# ML estimates for known or invented materials (not simulated directly)

Calculations on Hf$_{3}$Si$_{4}$Se (I$\bar{4}$m2, No. 119) with ML-r2SCAN meta-GGA yield a N(E$_{F}$) of 0.217 per eV per atom.
Calculations on V6SbAl (Pm-3) with ML-r2SCAN meta-GGA yield a C44 of 46.5 GPa.
Calculations on Cs$_{2}$WOCl$_{5}$ (I4mm, No. 107) with ML-r2SCAN+U shifted to the HSE06 gap yield an ideal PCE at 0.5 μm absorber thickness (direct transitions only) of 1.2 %.
Calculations on Rh$_{2}$GaB (Cmcm, No. 63) with ML-r2SCAN meta-GGA yield a reflectivity for light of wavelength 650 nm of 48.0 %.
With ML-r2SCAN meta-GGA, we obtain for Ca2MgFe3Co3Pt3 (P321) a bulk/shear modulus ratio of 2.82.
With ML-r2SCAN+rVV10, we obtain for Ta$_{2}$Mn$_{3}$Nb$_{4}$Se$_{17}$ (C2/m, No. 12) a shear sound velocity of 1.86 km/s.
Calculations on RbSbO(OH)$_{4}$ (P$\bar{1}$, No. 2) with ML-r2SCAN shifted to the HSE06 gap yield a birefringence (λ = 589 nm) of 0.0218.
Calculations on SrPd$_{3}$As (P4mm, No. 99) with ML-r2SCAN meta-GGA yield a product of resistivity and electron mean free path along the most favourable axis of 14.8 ×10⁻¹⁶ Ω m².